Estimated by a model fitted to DFT

{"compound": "Zr-ended SrZrO3(101) with a Rh(111) overlayer", "method": "estimated r2SCAN+rVV10", "remark": "this method failed a lab check: a work of adhesion's change between two substrates", "work of separation [J/m²]": 1.6}
{"compound": "Y-ended YB2(0001) with a Fe(110) overlayer", "method": "estimated r2SCAN+rVV10", "remark": "this method has passed no lab check, and failed one on pairs that react", "work of separation [J/m²]": 3.2}